Surrogate-model predictions for materials that may not exist (not simulated directly)

* plutonium rhodium boride (PuRh4B4) in P42/n: ML-DFT (r2SCAN) plasma frequency ωp 1.66 eV
* BeZn on an amorphous ZrO2 substrate: ML-DFT (r2SCAN) (remark: a learned potential made the glass) unrelaxed interfacial separation energy per unit area 2.41 J/m²
* Cd (0001) deposited on rock salt-type ScN (001): ML-r2SCAN+rVV10 (remark: this method failed a lab check) interface separation energy 0.83 J/m²
* ordered In0.875Al0.125Sb in F-43m, Zn_{i} center: an ML model of the study of a defect (r2SCAN+rVV10, against HSE06's band edges) (remark: further charges may be stable) E_f(defect) at EF = (EV + EC)/2 for the most favorable chemical potentials 1.34 eV
* intermetallic LaYCu8Ni8 in I4/mmm: ML-DFT (r2SCAN) K0 150 GPa
* InxAl1−xAs (x = 0.625)/InxAl1−xP (x = 0.8125), strained to InP (001): ML-HSE06 with spin–orbit coupling (remark: this method failed a lab check) ΔEv (In0.625Al0.375As relative to In0.8125Al0.1875P) 0.33 eV
* intermetallic Ni2Au2Zn3 in C2/m: ML-DFT (r2SCAN) plasma frequency ωp 5.98 eV
* glassy gallium-arsenic-phosphorus-tellurium (41 at.% Ga, 19 at.% As, 13 at.% P and 27 at.% Te): ML-DFT (r2SCAN) (remark: a learned potential made the glass) static relative permittivity 17.7
* CuCrS2 (copper chromium disulfide) in R3m, Br_{S} center: ML-r2SCAN+rVV10 with HSE06 band edges (remark: further charges may be stable) (0/+) defect level above the top of the valence band 1.56 eV
* silver lead oxide (Ag2Pb2O3) in I4/mmm, (101)-oriented surface: ML-r2SCAN+U surface energy σ 0.31 J/m²
* intermetallic YBiZn in P21/c: ML-r2SCAN+rVV10 formation energy from the elements -0.62 eV/atom
* hexagonal Sr (10-11) on top of InSe (0001) (P-6m2), fit 2: ML-r2SCAN+rVV10 (remark: this method failed a lab check) work of separation per unit area 1.71 J/m²
* intermetallic Al3Au in Pm-3m: ML-DFT (r2SCAN) formation energy from the elements -0.13 eV/atom
* intermetallic Sc5Mg2Ni2Cu(110) in Pmm2: ML-DFT (r2SCAN) vacuum work function 3.45 eV
* strontium molybdenum oxide (Sr3Mo2O7) in Immm: ML-hybrid DFT (HSE06) estimated energy band gap 0.23 eV
* LaFrSiO4 in Pnma: ML-hybrid DFT (HSE06) estimated energy band gap 5.95 eV